Surrogate-model predictions

Compound & System & Method & Result \\
\hline
diamond & zinc in place of one carbon atom next to interstitial hydrogen & ML-predicted HSE06 & binding energy (positive if they attract) (Zn_C(0) + H_i(+1) → Zn_C–H_i(+1)) 2.48 eV \\
wurtzite ZnO & Al on Zn's site next to C on O's site & ML-predicted HSE06 & binding energy (positive if they attract) (Fermi level at mid-gap) -0.04 eV \\